Estimates, from a fitted model

For each compound: ML-estimated characteristic Debye temperature [K]; ML-estimated volume per atom [Å^3]; ML-estimated hardness H [GPa]; ML-estimated formation enthalpy [eV/atom]; ML-estimated fusion temperature [K]
Ba0.57Sr0.43Pb3 | 128, 32, 0.92, -0.45, 983
La0.6Ga0.4Cu0.4Te2 | 200, 29, 2.30, -1.0, 1243
LiFeSb (F-43m, cubic) | 262, 17.6, 2.57, -0.32, 1135
Si0.9B0.1ClO | 225, 22, 2.81, -2.0, 526
Sr0.2Ca0.8Cu2O2 | 316, 13.8, 3.69, -1.6, 1510
RbCrSe2 | 246, 24, 2.35, -1.0, 1330
SrPt3As | 188, 18.9, 4.04, -0.75, 1570
Mn2.85Pt0.15In | 291, 15.8, 4.28, -0.08, 1340
Mg2.99Sm0.01Sb2 | 227, 26, 0.61, -0.49, 1269
Eu0.25Ce0.75 | 127, 38, 0.260, -0.05, 883
Re7Nd3 | 186, 19.2, 6.3, -0.06, 2142
NdRh2Cd | 234, 19.0, 3.76, -0.52, 1500
RbSm3NiF12 | 344, 14.3, 3.08, -3.8, 1359
Cu3Bi2S2 | 151, 21, 1.51, -0.22, 868
Sr2As7Co12 | 347, 14.3, 7.5, -0.40, 1432
CaBa2As2 (I4/mmm, tetragonal) | 198, 34, 2.24, -1.3, 1578
Pa-3 GeP2 | 470, 16.7, 9.2, -0.11, 986
Yb0.94Fe4As0.1Sb11.97 | 287, 22, 4.19, -0.19, 1142
Pt0.3Ni0.7 | 352, 12.3, 1.60, -0.09, 1695
Re0.02Pt0.98 | 233, 15.1, 0.77, 0.04, 1937
MnSiPd | 343, 14.3, 5.2, -0.51, 1324
ErPtAu | 207, 19.2, 3.31, -0.9, 1883
TcMgSb | 322, 18.7, 4.46, -0.26, 1544
V0.95Pd0.05 | 403, 13.8, 3.57, -0.06, 2009